Estimates from a network trained on simulations for known or invented materials

Calculations on amorphous Al56As44 oxide with ML-DFT-r2SCAN (remark: a learned potential made the glass) yield an estimated band gap Eg including band-tail states of 3.63 eV.

Calculations on a-(SiO2)0.718(Y2O3)0.167(Al2O3)0.115 with ML-DFT-HSE06 (remark: a learned potential made the glass) yield an estimated band gap Eg including band-tail states of 5.79 eV.

Calculations on amorphous Ge25Si16Sb11Se48 with ML-DFT-HSE06 (remark: a learned potential made the glass) yield an estimated E_gap (excl. tail states) of 1.87 eV.

Calculations on a-Ga4As35Te38Se23 (at.%) with ML-DFT-HSE06 (remark: a learned potential made the glass) yield an estimated E_gap (excl. tail states) of 1.56 eV.